Values estimated by a neural network for real and hypothetical materials

Calculations on magnesium germanium phosphide (001) deposited on SnSb2Te4(0001) with ML-r2SCAN+rVV10 with HSE06 band edges yield a valence band lineup (MgGeP2 measured from SnSb2Te4) of -0.6 eV.
Calculations on Te in Ni at 450 K with ML-r²SCAN yield a GB segregation free energy of -0.9 eV.